Formula, Space group, Functional, c-axis hole effective mass [m_e]
Li2PbHgCl6, "R-3, rhombohedral", ML-r²SCAN+rVV10, 1.70